Estimated by a model fitted to DFT

| compound | functional | remark | work of separation [J m⁻²] |
|---|---|---|---|
| Ca(111)/Nb₂C(0001) (anti-CdI2 structure) | ML-predicted r²SCAN+rVV10 | this method has passed no lab check, and failed one on pairs that react | 2.25 |
| trigonal HfTe₂(0001)/TiO₂(101) [I4₁/amd] junction | ML-predicted r²SCAN+rVV10 | this method failed a lab check: work of separation | 0.3 |